Estimates, from a fitted model

Columns: ML-estimated elastic constant C44 [GPa]; ML-estimated Debye temperature [K]; ML-estimated volume per atom [Å³/atom]; ML-estimated melting point [K]
TlCaF3 (thallium calcium fluoride) | 22.4, 263, 17.3, 1107
Cr1 S4 Sb1 | 16.3, 268, 20, 1007
As1 In1 S4 | 19.4, 203, 25, 900
intermetallic YbCe3 | 21.5, 126, 37, 863
La0.7Lu1.3O3 (lanthanum lutetium oxide) | 75, 394, 14.7, 2545
As1 Ni3 | 60, 327, 11.7, 1216
Rb2AgBiCl6 | 7.9, 164, 30, 760
intermetallic GdCu10Mo2 (I4/mmm) | 57, 308, 13.7, 1294
intermetallic Ga2Ni4Rh | 87, 361, 12.1, 1340
Fe0.25Cr0.75F3 | 44.6, 428, 12.3, 1122
Cd2Ge | 26.4, 231, 23, 711
Ge1 Pt1 Rh2 | 102, 273, 14.1, 1607
H2 O2 Sr1 | 12.0, 337, 12.0, 1016
O1 S2 | 4.45, 192, 22, 330
ZrC0.893N0.047 | 164, 695, 13.2, 3521
B8 F31 Fe1 K2 Rb2 | 7.4, 258, 13.8, 508